Approximate values from a learned model for materials that may not exist

ML-r²SCAN run on non-crystalline BCNH (atomic ratio B:C:N:H = 37:6:48:9, mass density 2.928 g cm⁻³) (remark: a learned potential made the glass) finished: static relative permittivity = 7.5
ML-r²SCAN run on non-crystalline Si₀.₃₂Ge₀.₃P₀.₂B₀.₁₈Ox (remark: a learned potential made the glass) finished: static relative permittivity = 4.67
ML-r²SCAN run on non-crystalline Zr₀.₆₆Ca₀.₃₄Ox (remark: a learned potential made the glass) finished: static relative permittivity = 19.8
ML-r²SCAN run on amorphous Hf81La19 oxynitride with 44% N (remark: a learned potential made the glass) finished: static relative permittivity = 24.5
ML-r²SCAN run on amorphous Sn36Ga31Zn31In2 oxide (remark: a learned potential made the glass) finished: static relative permittivity = 13.7
ML-r²SCAN run on non-crystalline silicon magnesium barium oxynitride (Si₀.₄₄Mg₀.₄₂Ba₀.₁₄O₁.₀₆₅N₀.₂₅) (remark: a learned potential made the glass) finished: static relative permittivity = 9.4
ML-r²SCAN run on non-crystalline Zn₀.₅₃W₀.₂₄Ge₀.₂In₀.₀₃Ox (remark: a learned potential made the glass) finished: static relative permittivity = 11.4
ML-r²SCAN run on amorphous Zn80W11Ge9 oxide (remark: a learned potential made the glass) finished: static relative permittivity = 13.3